Estimates for ideal, clean interfaces

[ML-r2SCAN+rVV10] Pt₃Sn(111) on Ru-ended caesium chloride-type RuSi(111) (remark: this method has passed no lab check, and failed one on pairs that react): ideal work of separation = 3.1 J m-2
[ML-r2SCAN+rVV10] CoAl(110) on rock salt-type LiCl(001) (remark: this method failed a lab check: a work of adhesion's change between two substrates): ideal work of separation = 0.3 J m-2
[ML-r2SCAN+rVV10] LaMg₂(100) on top of TmAu(100): ideal work of separation = 2.4 J m-2
[ML-r2SCAN+rVV10] TiSi₂(010) [Fddd] on top of ZrB₂(0001): ideal work of separation = 4 J m-2